# ML estimates for known or invented materials (not first-principles results)

Q: What does ML-r²SCAN give for MoGaAcO₆ (P312, trigonal)?
A: The mean electron mass is 1.1 electron masses.

Task: estimate the ML-r²SCAN result for Bi₃FeMn₂Y₂Ca₄O₁₈ (P-1, triclinic).
Answer: mean electron mass 1.7 electron masses

Task: estimate the ML-r2SCAN+rVV10 result for Al₂MgGe₂O₈ (P-1, triclinic).
Answer: mean electron mass 0.4 electron masses

Q: What does ML-r2SCAN+rVV10 give for BaS₂O₅ (C2/c, monoclinic)?
A: The mean electron mass is 4 electron masses.

Task: estimate the ML-r2SCAN+U result for Ti11SiO24 (C2).
Answer: mean electron mass 2.8 electron masses

Task: estimate the ML-r²SCAN result for clinopyroxene MnNaGe₂O₆.
Answer: mean electron mass 2.4 electron masses

Q: What does ML-r2SCAN+rVV10 give for HgCs₂SiTe₄ (I-42m, tetragonal)?
A: The mean electron mass is 0.4 electron masses.

Q: What does ML-r2SCAN+rVV10 give for TlMgAsS₄·6H₂O (Pmn2₁, orthorhombic)?
A: The mean electron mass is 1.3 electron masses.

Q: What does ML-r2SCAN+rVV10 give for Cs3SbO4 (Pnma)?
A: The mean electron mass is 0.5 electron masses.

Task: estimate the ML-r2SCAN+rVV10 result for C₁₃H₁₃BrO₃ (Cc, monoclinic).
Answer: mean electron mass 8 electron masses

Task: estimate the ML-r²SCAN result for Cd₂MgB₆H₁₈O₂₁ (Pmn2₁, orthorhombic).
Answer: mean electron mass 0.6 electron masses

Q: What does ML-r²SCAN give for Sr13K6F43 (R3)?
A: The mean electron mass is 19 electron masses.

Q: What does ML-r²SCAN give for strontium metaphosphate (Cc, monoclinic)?
A: The mean electron mass is 0.5 electron masses.

Task: estimate the ML-HSE06 with spin-orbit coupling where it matters, over all directions result for NpLaO₂Cl₂ (P4mm, tetragonal).
Answer: mean electron mass 1.7 electron masses

Q: What does ML-r2SCAN+U give for Zr₃Mn₅Ca₇SrO₂₄ (Cm, monoclinic)?
A: The mean electron mass is 0.6 electron masses.

Task: estimate the ML-r2SCAN+rVV10 result for Tl2SnSeS2 (P-1).
Answer: mean electron mass 0.5 electron masses

Task: estimate the ML-r2SCAN+U result for Cs3Ni2F7 (I4/mmm).
Answer: mean electron mass 7 electron masses

Task: estimate the ML-r²SCAN result for RbAgO2 (Cmcm).
Answer: mean electron mass 1.5 electron masses

Q: What does ML-r²SCAN give for AgSi₂BO₆ (P2₁2₁2₁, orthorhombic)?
A: The mean electron mass is 0.6 electron masses.

Task: estimate the ML-r2SCAN+rVV10 result for KTb2CuS4 (Cmcm).
Answer: mean electron mass 0.6 electron masses

Q: What does ML-r2SCAN+rVV10 give for Ba2Po4O11Br2 (I4/mcm)?
A: The mean electron mass is 0.6 electron masses.

Q: What does ML-r2SCAN+rVV10 give for CuSr₂Sb (Fm-3m, cubic)?
A: The mean electron mass is 0.19 electron masses.

Q: What does ML-r2SCAN+rVV10 give for GeSbO₂Cl (Cmcm, orthorhombic)?
A: The mean electron mass is 0.5 electron masses.

Task: estimate the ML-r²SCAN result for NbTmBa₂O₆ (P-3m1, trigonal).
Answer: mean electron mass 0.9 electron masses